Properties predicted by machine learning for possibly hypothetical materials (not first-principles results)

amorphous Si95O5 oxynitride with 16% N | ML-HSE06 (remark: a learned potential made the glass) | estimated energy gap including band tails: 5.02 eV
Si32.8Y2.9O53.4N10.9 glass | ML-HSE06 (remark: a learned potential made the glass) | estimated energy gap including band tails: 4.86 eV
silicon-arsenic-sulfur glass (12 at.% Si, 41 at.% As and 47 at.% S) | ML-r2SCAN+D3 (remark: a learned potential made the glass) | estimated Eg excluding tail states: 2.02 eV
Mg16Si15.6Sr10.5O57.8 glass | ML-r2SCAN (remark: a learned potential made the glass) | estimated energy gap including band tails: 4.16 eV